{"formula": "triclinic ZrMo₆O₂₀", "sg": "P-1, no. 2", "xc": "ML-r2SCAN with spin–orbit coupling", "r2SCAN gap with the coupling [eV]": 2.19}
{"formula": "rhombohedral Fr₃La₂Br₇F₂₀", "sg": "R-3, no. 148", "xc": "ML-r2SCAN with spin–orbit coupling", "r2SCAN gap with the coupling [eV]": 2.84}
{"formula": "tetragonal SrBeSn₂P₄", "sg": "I-4, no. 82", "xc": "ML-r2SCAN with spin–orbit coupling", "r2SCAN gap with the coupling [eV]": 1.09}
{"formula": "tetragonal Ti₅GaBi₄SbPt₆", "sg": "P-4, no. 81", "xc": "ML-r2SCAN with spin–orbit coupling", "r2SCAN gap with the coupling [eV]": 0.53}
{"formula": "triclinic C₁₃H₈FeNO₃", "sg": "P-1, no. 2", "xc": "ML-r2SCAN with spin–orbit coupling", "r2SCAN gap with the coupling [eV]": 1.96}
{"formula": "monoclinic K₂PbSeS", "sg": "P2₁/m, no. 11", "xc": "ML-r2SCAN with spin–orbit coupling", "r2SCAN gap with the coupling [eV]": 1.24}
{"formula": "trigonal K₂RuAgH₆", "sg": "P-3m1, no. 164", "xc": "ML-r2SCAN with spin–orbit coupling", "r2SCAN gap with the coupling [eV]": 1.21}
{"formula": "orthorhombic AlO₂Cl", "sg": "Amm2, no. 38", "xc": "ML-r2SCAN with spin–orbit coupling", "r2SCAN gap with the coupling [eV]": 3.75}
{"formula": "tetragonal K₂PbAt₂Cl₂", "sg": "I4/mmm, no. 139", "xc": "ML-r2SCAN with spin–orbit coupling", "r2SCAN gap with the coupling [eV]": 1.51}
{"formula": "monoclinic C₆H₂₂N₂O₆P₂", "sg": "P2₁/c, no. 14", "xc": "ML-r2SCAN with spin–orbit coupling", "r2SCAN gap with the coupling [eV]": 6.53}
{"formula": "rhombohedral C₁₈H₄₈Si₄Sb", "sg": "R3, no. 146", "xc": "ML-r2SCAN with spin–orbit coupling", "r2SCAN gap with the coupling [eV]": 3.58}
{"formula": "monoclinic Ca₂Ge₃O₈", "sg": "C2/m, no. 12", "xc": "ML-r2SCAN with spin–orbit coupling", "r2SCAN gap with the coupling [eV]": 3.96}
{"formula": "tetragonal SmBi₂O₄Cl", "sg": "P4/mmm, no. 123", "xc": "ML-r2SCAN with spin–orbit coupling", "remark": "4f levels left out", "r2SCAN gap with the coupling [eV]": 1.60}
{"formula": "RbNaAl2H8", "sg": "R-3m", "xc": "ML-r2SCAN with spin–orbit coupling", "r2SCAN gap with the coupling [eV]": 5.22}
{"formula": "BaMnS2", "sg": "Cmcm", "xc": "ML-r2SCAN with spin–orbit coupling", "r2SCAN gap with the coupling [eV]": 1.87}
{"formula": "monoclinic SrLaO(AsO₄)", "sg": "C2/c, no. 15", "xc": "ML-r2SCAN with spin–orbit coupling", "r2SCAN gap with the coupling [eV]": 3.57}
{"formula": "orthorhombic AgPS₂", "sg": "Pnma, no. 62", "xc": "ML-r2SCAN with spin–orbit coupling", "r2SCAN gap with the coupling [eV]": 1.52}
{"formula": "tetragonal Ba₈AgP₅", "sg": "I-4, no. 82", "xc": "ML-r2SCAN with spin–orbit coupling", "r2SCAN gap with the coupling [eV]": 1.12}
{"formula": "monoclinic C₁₀H₁₀Ta₄O", "sg": "Cc, no. 9", "xc": "ML-r2SCAN with spin–orbit coupling", "r2SCAN gap with the coupling [eV]": 1.48}
{"formula": "monoclinic MgSnSiO₅", "sg": "C2/c, no. 15", "xc": "ML-r2SCAN with spin–orbit coupling", "r2SCAN gap with the coupling [eV]": 3.83}
{"formula": "triclinic NaLiNbO₃F", "sg": "P-1, no. 2", "xc": "ML-r2SCAN with spin–orbit coupling", "r2SCAN gap with the coupling [eV]": 4.45}
{"formula": "monoclinic HgI₄N₃H₅Br₂", "sg": "P2₁/m, no. 11", "xc": "ML-r2SCAN with spin–orbit coupling", "r2SCAN gap with the coupling [eV]": 1.57}
{"formula": "orthorhombic Ba₃Ra₄SrMg₄P₈", "sg": "Cmc2₁, no. 36", "xc": "ML-r2SCAN with spin–orbit coupling", "r2SCAN gap with the coupling [eV]": 1.15}
{"formula": "tetragonal Sr₂InH₅", "sg": "I4mm, no. 107", "xc": "ML-r2SCAN with spin–orbit coupling", "r2SCAN gap with the coupling [eV]": 1.12}